Within ML-DFT-r2SCAN, Al2Te3 (aluminum telluride) (space group Cc) (300 K) is found to have a lattice thermal conductivity (c) of 4.2 W/(m K).

Ga4Ni2Ca3 (space group C2/m) was studied in ML-DFT-r2SCAN, where its unscreened plasma energy of free electrons equals 3.61 eV.

monoclinic MoTe2 (001) deposited on Bi2Te3 (0001) was studied in ML-r2SCAN+rVV10 with HSE06 band edges (remark: this method failed a lab check), where its hole barrier equals 0.59 eV.

Ir2CoGa8Sr2 (space group Cm) was studied in ML-DFT-r2SCAN, where its daylight through a 10 nm film equals 26.2 %.